Machine-learning estimates, not calculations

R-3c Fe2O3(01-12) on Pna21 CdP2(100) by ML-predicted r2SCAN+rVV10 => work of separation 0.94 J/m^2